Estimated by a model fitted to DFT

estimated r2SCAN run on SnO2 (P42/mnm), vacancy-mediated Be_Sn (V_Sn partner) [-6], rutile finished: diffusion barrier = 1.8 eV
estimated r2SCAN run on LiTaO3 (R3c), interstitial Fe diffusion, rhombohedral, charge 0 finished: migration energy = 0.87 eV
estimated HSE06 run on InP (F-43m), +1 state of Au_int, zinc-blende finished: activation energy for migration = 0.64 eV
surrogate r2SCAN run on AlAs (F-43m), Si migration by the interstitial mechanism, zinc-blende, charge -2 finished: long-range migration barrier = 0.96 eV